Output of a DFT surrogate for possibly hypothetical materials.

We ran ML-r2SCAN+rVV10 with HSE06 band edges on a film of TaB2(0001) on CaSb2O6(10-11) (remark: this method failed a lab check) and found that its Schottky barrier to the conduction band is 0.52 eV.
We ran ML-RPBE on the (20-1) surface plane of monoclinic Li2CdSnS4 in C2 and found that its RPBE ΔE_ads(*H) is 0.81 eV.
When tetragonal WY6Zn in P4/mmm is calculated with ML-r2SCAN, the shear modulus is 27.6 GPa.
When amorphous Zr49Ti28Ge23 oxide is calculated with ML-r2SCAN+rVV10 (remark: a learned potential made the glass), the formation energy is -3.11 eV/atom.
We ran ML-r2SCAN on the (103) surface plane of tetragonal Sr5In12Fe8Cu2Au3 in P4/mmm and found that its E_vac − E_F is 3.69 eV.
We ran ML-HSE06 on Cu on Sr's site in SrPrCuSe3 in Pnma (remark: further charges may be stable; 4f levels left out) and found that its E(−/0) - E_VBM is 0.18 eV.
When Ti3Pt5 on N-terminated diamond(001) is calculated with ML-r2SCAN, the interfacial energy is 2.75 J/m2.
When bilayer MnGa2S4 is calculated with ML-r2SCAN+rVV10 (remark: this method failed a lab check), the work of separation is 0.298 J/m2.
When Ta0.51Al0.44Si0.05O2.035 glass is calculated with ML-r2SCAN (remark: a learned potential made the glass), the formation energy is -3.01 eV/atom.
When a dilute La solute in rhombohedral Bi in R-3m is calculated with ML-r2SCAN+rVV10, the E_sol relative to the pure solute element is -1.31 eV.
We ran ML-HSE06 on rhombohedral Rb5Fr3At8 in R-3m and found that its predicted VBM–CBM gap is 3.73 eV.
When tetragonal Ba4YAsO in I4mm is calculated with ML-r2SCAN+rVV10 (remark: without LO-TO splitting), the highest-frequency Γ mode without LO–TO splitting is 286 cm⁻¹.
When a substitutional Mg impurity at the Al site (MgAl) in orthorhombic Sr2GaAlSe5 in Cmc21 (in the growth that favours it most) is calculated with ML-r2SCAN+rVV10 with HSE06 band edges (remark: further charges may be stable), the formation energy for E_F in the middle of the band gap is -0.10 eV.
We ran ML-r2SCAN on orthorhombic CsYHgTe3 in Cmcm and found that its shear modulus is 11.9 GPa.
When Os(0001)/rutile-structured SnO2(100) is calculated with ML-r2SCAN+rVV10 with HSE06 band edges, the Schottky barrier to the conduction band is 0.17 eV.
We ran ML-HSE06 on a substitutional Gd impurity at the Sc site (GdSc) in orthorhombic Sc2OSe2 in Immm (remark: further charges may be stable; 4f levels left out) and found that its E(−/0) - E_VBM is 2.25 eV.
We ran ML-r2SCAN+rVV10 on CaO(100)/cubic ZnS(110) (remark: this method failed a lab check) and found that its work of separation is 0.57 J/m2.
We ran ML-r2SCAN+rVV10 on Rb2CaBaSb2 in P-4m2 and found that its m_e* is 0.33 mₑ.
When tetragonal Pb2MgSi2O7 in P42/mnm is calculated with ML-r2SCAN, the r2SCAN-calculated ε_inf is 3.69.
We ran ML-r2SCAN and r2SCAN+rVV10 on orthorhombic BaP4S2 in Pnma and found that its ion-clamped dielectric constant is 6.61.
When CaWO4(001)/CdO(100) is calculated with ML-r2SCAN+rVV10 (remark: this method failed a lab check), the work of separation is 0.78 J/m2.
We ran ML-r2SCAN+rVV10 on CsPbF3(110)/TiN(100) (remark: this method failed a lab check) and found that its work of separation is 0.81 J/m2.
We ran ML-r2SCAN+rVV10 on LuHfZrOx glass (Lu:Hf:Zr = 50:29:21) (remark: a learned potential made the glass) and found that its mass density (ρ) is 8.52 g/cc.
We ran ML-r2SCAN on Zr3ScAg3W3O18 in Cm and found that its shear modulus is 47.8 GPa.
We ran ML-r2SCAN+rVV10 with HSE06 band edges on a film of ZrTe2(0001) on GaP(110) (remark: this method failed a lab check) and found that its Schottky barrier to the conduction band is 1.47 eV.
We ran ML-r2SCAN on Ga0.58Nb0.42O1.92 glass (remark: a learned potential made the glass) and found that its predicted electronic gap counting tail states is 3.33 eV.
When Ca_i diffusion in rhombohedral CaGeO3 in R-3 (ion charge: 2, path: the easiest) is calculated with ML-HSE06 on a learned potential's paths, the E_m is 1.07 eV.
We ran ML-r2SCAN on the Re3Sn–a-ZrO2 interface (remark: a learned potential made the glass; this method failed a lab check) and found that its effective work function is 4.42 eV.
When the (001) surface of C7H7ClO2S in P21/c is calculated with ML-r2SCAN+rVV10, the surface energy σ is 0.11 J/m2.
When the RhTe2–1L-MoSe2 interface is calculated with ML-r2SCAN+rVV10, the unrelaxed work of adhesion is 0.33 J/m2.
We ran ML-r2SCAN+rVV10 on the (001) surface plane of monoclinic HfO3 in P21/m (from the bulk band edges) and found that its IP is 7.88 eV.
We ran ML-r2SCANh on CaMnF6 in R-3 and found that its ΔH_f is -3.31 eV/atom.